We used a machine-learned model to estimate what the named method would give for every value below; these are not calculations or measurements. Some random noise has been added.

If you need the association energy (neutral defects, energy released on pairing) for Cd replacing Ge paired with a Sc interstitial defect in zinc-blende SiGe (F-43m, ordered alloy), estimated HSE06 gives 2.3 eV.
As for Mo at an interstitial site trapped by a cluster of three As substituted next to a vacancy in diamond-cubic Ge (Fd-3m), the attachment energy (one extra neutral interstitial joining a neutral cluster, positive if bound) with estimated HSE06 comes out at 2.3 eV.
With exchange and correlation described by estimated r²SCAN, the relaxed separation energy per unit area for a film of Pb(001) on molybdenum disilicide-structured WSi2(110) with O at 1/4 monolayer coverage at the interface (remark: not checked against measurements) is 1.13 J m⁻².
Applied to the defect in Si made by adding one Pd atom in an interstitial position to a dopant-vacancy complex of composition TeV (remark: all defects neutral), estimated HSE06 gives the binding energy of the added interstitial as 3.5 eV.
Evaluating the bulk-to-interface transfer energy (dopant energy at the best interface site minus that in the semiconductor) for the Li/Ge(111) heterointerface hosting a single Sn atom replacing Ge (remark: an idealized interface) with estimated r²SCAN gives -0.60 eV.
Question: For a layer of Ir(111) on a substrate of ilmenite-structured ZnTiO3(0001) with 1/3 ML of Ti sandwiched between them (remark: not checked against measurements), what is the relaxed interfacial work of separation in estimated r²SCAN? Answer: 3.0 J m⁻².
In the case of a dopant-vacancy complex of composition Ge4V in diamond cubic silicon (Fd-3m) after capturing one Mo atom in an interstitial position, the neutral-interstitial binding energy from estimated HSE06 is 2.9 eV.
Estimated r2SCAN+rVV10 predicts the relaxed work of separation (impurity left on the energetically preferred surface) for β-YF3-structured YF3(111) coated with In(101), with 1.2e15 atoms/cm² of S at the boundary (remark: this method failed a lab check: a work of adhesion's change between two substrates) to be 0.4 J m⁻².
Method: estimated r2SCAN+rVV10; property: impurity-modified work of separation; structure: Mo(110) on rhombohedral perovskite-structured LaAlO3(10-14) with 6.2 atoms/nm² of Zr between them (remark: this method failed a lab check: a work of adhesion's change between two substrates); value: 2.2 J m⁻².
[estimated r2SCAN+rVV10] The film-substrate work of separation (including relaxation, with the impurity remaining on the surface where it is more stable) for the Au(111)/O-terminated delafossite-structured PtCoO2(0001) stack with 2.1e14 F atoms per square centimetre between the layers (remark: this method has passed no lab check, and failed one on pairs that react) is 0.6 J m⁻².
Entry for S occupying one Se site as a nearest neighbour of the Mo vacancy in monolayer MoSe2: estimated HSE06 pair binding strength (energy by which the neutral pair lies below its separate neutral constituents) = 0.50 eV.
In this work, the total binding energy for a vacancy whose nearest neighbours include two Be and two As in silicon (remark: all defects neutral) at the estimated HSE06 level is about 6.93 eV.
If you need the segregation energy (dopant energy at the best interface site minus that inside the semiconductor) for an interstitial O atom placed at the a-TiO2-on-Ge(001) interface (remark: an idealized interface; a learned potential made the glass), estimated r²SCAN gives -0.77 eV.
Based on estimated HSE06, the E_bind (positive means attraction) for neutral defects for a vacancy–Ga defect pair (v_Zr–Ga_Si) in zircon (ZrSiO4) is estimated at -0.1 eV.
Within estimated HSE06, the overall cluster binding energy (all species neutral, positive when more stable than the fully separated parts) for a monovacancy with two Be and one N substituted in its first shell in diamond-cubic Ge (Fd-3m) comes to 2.9 eV.
According to estimated HSE06, the binding energy (positive if they attract) (between neutral defects) for an iron–chlorine defect pair (Fe_Ge–Clᵢ) in α-germanium equals about 0.60 eV.
The estimated HSE06 binding energy (positive if they attract) (between neutral defects) for a silver-on-gallium substitution complexed with the antimony vacancy in zinc-blende gallium(III) antimonide (F-43m) is 1.5 eV.
Our estimated r²SCAN estimate of the dopant segregation energy (best interface site relative to the semiconductor interior, negative if the interface is preferred) for Sb occupying one Si site at the interface between Hf3Si2 and Si(111) (remark: an idealized interface) is about -1.15 eV.
